Machine-learning estimates, not calculations

At the surrogate r²SCAN+rVV10 level, Pnma YCuS2(101) on R-3m RbTmS2(10-11) shows a work of separation of 0.7 J/m².
According to surrogate r²SCAN+rVV10, HoHg(110) covered by V₂GaC(0001) has a work of separation of 3.2 J/m².